Surrogate-model predictions

{"compound": "Cmc21 Si2N2O (100)/P63/mmc MoS2 (0001)", "method": "ML-r2SCAN+rVV10", "W_sep [J m-2]": 0.3}
{"compound": "P42/mnm TaO2 (100)/P63/mmc NiSb (10-10)", "method": "ML-r2SCAN+rVV10", "W_sep [J m-2]": 0.8}
{"compound": "Ccce AuSn4(001) on I4/mcm Co2B(101)", "method": "ML-r2SCAN+rVV10", "W_sep [J m-2]": 2.7}
{"compound": "I4/mcm W2B (211)/P63/mmc Be (10-11)", "method": "ML-r2SCAN+rVV10", "W_sep [J m-2]": 4.4}